Machine-learning estimates, not calculations

film of Cmcm LaRh (010) on C2/m TaAs$_{2}$ (20-1) | estimated r2SCAN+rVV10 | work of separation: 1.96 J/m2
film of Pm-3m ZrRu (110) on P6$_{3}$/mmc Ti (10-10) | estimated r2SCAN+rVV10 | work of separation: 4.18 J/m2
film of Pm-3m MgPd (111) on P6$_{3}$/mmc Tl (0001) | estimated r2SCAN+rVV10 | work of separation: 1.86 J/m2
film of P-3m1 MgBr$_{2}$ (0001) on R-3c InF$_{3}$ (0001) | estimated r2SCAN+rVV10 | work of separation: 0.18 J/m2
film of I4/mcm W$_{5}$Si$_{3}$ (100) on P-31m CdAs$_{2}$O$_{6}$ (10-10) | estimated r2SCAN+rVV10 (remark: this method failed a lab check: work of separation) | work of separation: 2.99 J/m2
Pm-3m YbIn(100) on P63/mmc LaSeF(10-14) | estimated r2SCAN+rVV10 (remark: this method failed a lab check: work of separation) | work of separation: 1.38 J/m2
Fm-3m ScS(100) on Pnma YScO3(100) | estimated r2SCAN+rVV10 (remark: this method failed a lab check: work of separation) | work of separation: 1.05 J/m2
film of P4/nmm PrOCl (001) on I-42m Cu$_{2}$ZnSiTe$_{4}$ (001) | estimated r2SCAN+rVV10 | work of separation: 0.4 J/m2